Q: What does ML-r2SCAN give for LaZr6Cr4Cu3Ge2Pt in R-3m?
A: The predicted band gap is 0.0 eV.

Task: estimate the ML-HSE06 result for BaB2O4 in Pbcn.
Answer: ε<sub>∞</sub> 2.6

Q: What does ML-HSE06 + spin-orbit coupling give for In0.4375Ga0.5625As0.625P0.375/CdS on In0.5625Al0.4375As(001) (remark: this method failed a lab check)?
A: The valence band offset ΔE<sub>v</sub> (positive if lower in CdS) is 1.3 eV.

Task: estimate the ML-r2SCAN+rVV10 result for a-SiCN:H (23 at.% Si, 24 at.% C, 4 at.% N and 49 at.% H, mass density 2.214 g cm⁻³) (remark: a learned potential made the glass).
Answer: ΔE<sub>f</sub> -0.1 eV/atom